Task: estimate the ML-DFT-r2SCAN result for La4Au9Al13 in P-6m2, #187.
Answer: K_0 107 GPa

Task: estimate the ML-r²SCAN+rVV10 with HSE06 band edges result for the tin(100)/Sr-terminated strontium stannate (010) interface.
Answer: electron Schottky barrier 0.2 eV

Task: estimate the ML-r²SCAN+rVV10 result for Be27PoS26 in F-43m, #216.
Answer: predicted band gap 2.8 eV

Task: estimate the ML-DFT-r2SCAN result for La3Sc2Ag3 in Immm.
Answer: heat of formation -0.2 eV/atom

Task: estimate the ML-r²SCAN with HSE06 band edges result for the c-BN(001)/Mo3Ga interface (remark: this method failed a lab check).
Answer: electron Schottky barrier 3.4 eV

Q: What does ML-DFT-r2SCAN give for CoGa on alumina (remark: a learned potential made the glass; this method failed a lab check)?
A: The metal gate effective work function is 4.0 eV.

Q: What does ML-r²SCAN+rVV10 with HSE06 band edges give for the rhombohedral boron(01-12)/cubic lanthanum stannate (100) heterointerface?
A: The E_v(B) - E_v(La2Sn2O7) is 3.3 eV.

Task: estimate the ML-r²SCAN+rVV10 on a learned potential's paths result for vacancy-mediated phosphorus self-diffusion in Al3GeP2 in I-4m2, #119 (path: the easiest).
Answer: activation barrier for hopping 1.5 eV